Machine-learning estimates, not calculations

At the ML-estimated r2SCAN+rVV10 level, the hexagonal LaSeF(10-10)/cubic CdS(100) interface shows a work of separation W_sep of 0.81 J m⁻². According to ML-estimated r2SCAN+rVV10, the L12 ThRh3(100)/cubic AlAs(100) interface (remark: this method failed a lab check: work of separation) has a work of separation W_sep of 4.18 J m⁻². According to ML-estimated r2SCAN+rVV10, the cubic AgSbF6(100)/cubic KCl(100) interface has a work of separation W_sep of 0.5 J m⁻². According to ML-estimated r2SCAN+rVV10, Pm-3m NiAl(110) on P42/nmc Nb4O5(100) has a work of separation W_sep of 2.76 J m⁻². At the ML-estimated r2SCAN+rVV10 level, the cubic TiW(110) [bcc (110)]/cubic TaN(100) interface shows a work of separation W_sep of 3.5 J m⁻². At the ML-estimated r2SCAN+rVV10 level, the cubic Mg2Sn(111)/monoclinic As2Te3(001) interface shows a work of separation W_sep of 0.63 J m⁻². According to ML-estimated r2SCAN+rVV10, the bcc Ra(110)/hexagonal AlN(11-20) interface (remark: this method failed a lab check: work of separation) has a work of separation W_sep of 0.9 J m⁻². According to ML-estimated r2SCAN+rVV10, the hexagonal YCu5(10-10)/tetragonal TaO2(100) interface has a work of separation W_sep of 2.15 J m⁻². According to ML-estimated r2SCAN+rVV10, the rutile RuO2(100)/NaCl-type ThGe(100) interface has a work of separation W_sep of 3.03 J m⁻². At the ML-estimated r2SCAN+rVV10 level, the cubic PrB6(111)/trigonal PtSe2(0001) interface shows a work of separation W_sep of 0.62 J m⁻². According to ML-estimated r2SCAN+rVV10, Pmn21 WTe2(001) on Pm-3m NbO(110) has a work of separation W_sep of 0.71 J m⁻². According to ML-estimated r2SCAN+rVV10, the tetragonal AgAlS2(101)/cubic ScF3(100) interface has a work of separation W_sep of 1.06 J m⁻². At the ML-estimated r2SCAN+rVV10 level, the orthorhombic LaRh(010)/tetragonal Sr3Ti2O7(001) interface (remark: this method failed a lab check: work of separation) shows a work of separation W_sep of 1.72 J m⁻². At the ML-estimated r2SCAN+rVV10 level, I41/amd YSi2(001) on Pnma CuSbS2(001) (remark: this method failed a lab check: work of separation) shows a work of separation W_sep of 0.92 J m⁻². According to ML-estimated r2SCAN+rVV10, the trigonal Se(10-10)/PuBr3-type DyCl3(001) interface has a work of separation W_sep of 0.12 J m⁻². According to ML-estimated r2SCAN+rVV10, Fm-3m Co2MnAl(100) on I-42d AgInTe2(001) (remark: this method failed a lab check: work of separation) has a work of separation W_sep of 2.1 J m⁻².